Estimates for ideal, clean interfaces

According to ML-r2SCAN+rVV10, orthorhombic GeS(001) with a cubic C(110) overlayer has a separation work of 1.6 J m-2.